A fitted model's guesses

amorphous As56S44 / ML-HSE06 (remark: a learned potential made the glass) / predicted E$_g$ excluding tail states: 2.30 eV
MnS(100) [Fm$\bar{3}$m]/SiC(110) [F$\bar{4}$3m] heterojunction / ML-r2SCAN+rVV10 with HSE06 band edges / barrier height for holes going from the film to the substrate: 0.10 eV